formula, method, grain boundary segregation free energy [eV]
aluminum containing dissolved calcium at 450 kelvin, ML-r2SCAN, -1.1
platinum containing dissolved tellurium at 800 kelvin, ML-r2SCAN, -0.7
silver containing dissolved iodine at 800 kelvin, ML-r2SCAN, -0.6
tungsten containing dissolved carbon at 400 kelvin, ML-r2SCAN, -2.8
tantalum containing dissolved titanium at 850 kelvin, ML-r2SCAN, -0.4
tungsten containing dissolved manganese at 750 kelvin, ML-r2SCAN, -0.6
gold containing dissolved hydrogen at 600 kelvin, ML-r2SCAN, -0.1
aluminum containing dissolved tungsten at 750 kelvin, ML-r2SCAN, -0.3
nickel containing dissolved carbon at 450 kelvin, ML-r2SCAN, -0.8
Mg in Cu at 650 K, ML-r2SCAN, -0.5
Mg in Mo at 600 K, ML-r2SCAN, -0.5
Ga in Cu at 800 K, ML-r2SCAN, -0.2
titanium containing dissolved bismuth at 850 kelvin, ML-r2SCAN, -0.4
iridium containing dissolved ruthenium at 400 kelvin, ML-r2SCAN, -0.1
rhodium containing dissolved carbon at 500 kelvin, ML-r2SCAN, -0.8
titanium containing dissolved sulfur at 750 kelvin, ML-r2SCAN, -0.5
platinum containing dissolved hydrogen at 800 kelvin, ML-r2SCAN, -0.1
titanium containing dissolved selenium at 400 kelvin, ML-r2SCAN, -0.6
Re in Cu at 700 K, ML-r2SCAN, -0.3
copper containing dissolved bismuth at 450 kelvin, ML-r2SCAN, -1.0
Mg in Co at 900 K, ML-r2SCAN, -0.5
gold containing dissolved copper at 500 kelvin, ML-r2SCAN, -0.1
Pd in Rh at 600 K, ML-r2SCAN, -0.2
ruthenium containing dissolved oxygen at 600 kelvin, ML-r2SCAN, -1.5
Ti in hcp Co at 550 K, ML-r2SCAN, -0.3
tantalum containing dissolved nickel at 600 kelvin, ML-r2SCAN, -1.3
Ga-doped hcp-Co at 600 K, ML-r2SCAN, -0.2
cobalt containing dissolved iron at 800 kelvin, ML-r2SCAN, -0.2
tungsten containing dissolved gallium at 550 kelvin, ML-r2SCAN, -1.0
rhodium containing dissolved calcium at 500 kelvin, ML-r2SCAN, -1.2
palladium containing dissolved bromine at 700 kelvin, ML-r2SCAN, -0.7
Y in W at 850 K, ML-r2SCAN, -1.9